compound  symmetry  case  theory  remark  result
double perovskite La2MgGeO6  -  N replacing O, growth conditions most conducive to defect formation  ML-r²SCAN with HSE06 band edges  further charges may be stable  defect formation energy E^f for a mid-gap Fermi level 2.0 eV
Bi12SnO20  I23  N replacing O  an ML model of the study of a defect (r²SCAN, against HSE06's band edges)  further charges may be stable  defect formation energy (DFE) with EF at the center of the band gap, under defect-favoring growth conditions 2.9 eV
Si3N4  P31c  Se on Si's site  an ML model of the study of a defect (r²SCAN, against HSE06's band edges, with one trapped carrier's self-interaction removed)  further charges may be stable  defect formation energy (DFE) with EF at the center of the band gap, under defect-favoring growth conditions 6.7 eV
LaVO4  Cmcm  Tb replacing La, growth conditions most conducive to defect formation  ML-r²SCAN with HSE06 band edges  further charges may be stable  defect formation energy E^f for a mid-gap Fermi level 0.5 eV
Bi14Mo5O36  C2  Al at an interstitial site  an ML model of the study of a defect (r²SCAN, against HSE06's band edges, with one trapped carrier's self-interaction removed)  further charges may be stable  defect formation energy (DFE) with EF at the center of the band gap, under defect-favoring growth conditions 1.0 eV
BaAu2P4  Fddd  S replacing P, growth conditions most conducive to defect formation  ML-r²SCAN with HSE06 band edges  further charges may be stable  defect formation energy E^f for a mid-gap Fermi level 2.0 eV
ScAlTiO5  Cc  Ti on Al's site, in the growth that favours it most  ML-r²SCAN with HSE06 band edges  further charges may be stable  defect formation energy E^f for a mid-gap Fermi level -1.5 eV
BaAgP  P6_3/mmc  vacancy on the Ag sublattice, growth conditions most conducive to defect formation  ML-r²SCAN with HSE06 band edges  further charges may be stable  defect formation energy E^f for a mid-gap Fermi level -0.1 eV
SrB2C2  I4/mcm  vacancy on the C sublattice, growth conditions most conducive to defect formation  ML-r²SCAN with HSE06 band edges  further charges may be stable  defect formation energy E^f for a mid-gap Fermi level 1.6 eV
Ga2AsP  R3m  Cu replacing Ga, growth conditions most conducive to defect formation  ML-r²SCAN with HSE06 band edges  further charges may be stable  defect formation energy E^f for a mid-gap Fermi level 0.7 eV
Lu(SeO3)F  P2_1/m  H at an interstitial site, growth conditions most conducive to defect formation  ML-r²SCAN with HSE06 band edges  further charges may be stable  defect formation energy E^f for a mid-gap Fermi level 1.3 eV
H30C39Br3N3O4  C2/c  native N interstitial, growth conditions most conducive to defect formation  ML-r²SCAN with HSE06 band edges  further charges may be stable  defect formation energy E^f for a mid-gap Fermi level 3.0 eV
Rb2Cr4O13  P2_1/c  P replacing O, growth conditions most conducive to defect formation  ML-r²SCAN with HSE06 band edges  further charges may be stable  defect formation energy E^f for a mid-gap Fermi level 5.4 eV
Mg3Y3Al4SnSbN12  P1  vacancy on the N sublattice  an ML model of the study of a defect (r²SCAN, against HSE06's band edges)  further charges may be stable  defect formation energy (DFE) with EF at the center of the band gap, under defect-favoring growth conditions 1.9 eV
MoS2  P63/mmc  Cl on S's site  an ML model of the study of a defect (r²SCAN+rVV10, against HSE06's band edges)  further charges may be stable  defect formation energy (DFE) with EF at the center of the band gap, under defect-favoring growth conditions 1.0 eV
Sr2Ge2Se5  P2_1/c  Br replacing Se, growth conditions most conducive to defect formation  ML-r²SCAN+rVV10 with HSE06 band edges  further charges may be stable  defect formation energy E^f for a mid-gap Fermi level 0.6 eV